Properties predicted by machine learning (not calculations):

When the neutral point defect Va_C in DyTaC2 in R-3m, #166 (carbon-rich environment) is calculated with ML-r²SCAN, the defect formation energy is 0.47 eV.